Q: What does ML-r2SCAN+rVV10 with HSE06 band edges give for an AlGaAs2(112) [zincblende (110)]/ZnSiN2(100) stack?
A: The valence offset (film less substrate) is 1.79 eV.

Q: What does ML-r²SCAN give for glassy N0.53B0.26Zr0.21 (remark: a learned potential made the glass)?
A: The density is 4.33 g/cm³.

Q: What does ML-r²SCAN give for SrLa3Al3Ga24Pd2 (R-3m)?
A: The plasma frequency is 3.96 eV.

Task: estimate the ML-r2SCAN+rVV10 result for glassy aluminum lanthanum oxynitride (La/(Al+La) = 0.32, N/(N+O) = 0.12) (remark: a learned potential made the glass).
Answer: Young's modulus 111 GPa

Q: What does ML-r2SCAN+U give for triclinic Fe6O7F5 (P1) (at 300 K)?
A: The isotopically pure lattice thermal conductivity is 5.7 W/(m K).

Task: estimate the ML-r2SCAN+rVV10 result for a (1 0 1)-oriented surface of tetragonal ZnLa2P4 (P-4m2).
Answer: surface energy 0.98 J/m²

Q: What does ML-r²SCAN give for monoclinic Zr3LaSr2Ba6N8 (C2)?
A: The formation energy is -1.08 eV per atom.

Q: What does ML-r²SCAN give for a (1 0 1)-oriented surface of orthorhombic PtSnGe (Pnma)?
A: The work function is 4.46 eV.

Q: What does ML-r2SCAN+rVV10 give for monoclinic IrN3F3 (C2) (remark: without LO-TO splitting)?
A: The highest zone-center phonon is 2660 cm⁻¹.

Q: What does ML-r²SCAN give for glassy Al0.44Sc0.4Ta0.16O1.66 (remark: a learned potential made the glass)?
A: The formation energy is -3.28 eV/atom.

Task: estimate the ML-r²SCAN result for trigonal InGe (P-3m1).
Answer: predicted band gap 0.00 eV

Task: estimate the ML-r²SCAN result for RuY/amorphous SiO2 (remark: a learned potential made the glass; this method failed a lab check).
Answer: effective work function 3.20 eV

Q: What does ML-r2SCAN+U give for orthorhombic SnTi3O8 (Cmmm)?
A: The electron effective mass is 1.07 electron masses.

Q: What does ML-r2SCAN+U give for a (0 1 0)-oriented surface of monoclinic V2ThMgO8 (Pc)?
A: The ionization energy is 7.82 eV.

Q: What does ML-r2SCAN+rVV10 give for monoclinic ULa2Ba3As6 (C2/m)?
A: The electron effective mass is 11.7 electron masses.

Q: What does ML-r²SCAN give for a (1 0 2)-oriented surface of orthorhombic Pt2MnHf (Pmmm)?
A: The work function is 4.29 eV.